Properties predicted by machine learning for real and hypothetical materials (not calculations)

Calculations on monoclinic ZrO(SO4) in No. 15 with ML-r2SCAN meta-GGA yield a CBM effective mass of 2.23 m0. Calculations on Ba2HfF8 in Cm with ML-r2SCAN meta-GGA yield a CBM effective mass of 3.6 m0.